Ba5As3F (Cm) / ML-r2SCAN meta-GGA / effective mass of the hole polaron: 1.4 mₑ
La2Co2AlC (Immm) / ML-r2SCAN meta-GGA / vibrational zero-point energy: 42 meV/atom
Rb5EuGa9Se24Br40 (P-1) / ML-HSE06 hybrid DFT / predicted band gap including spin-orbit coupling: 1.4 eV
Rh5Sn (Cmmm) / ML-r2SCAN meta-GGA / R(550 nm): 71 %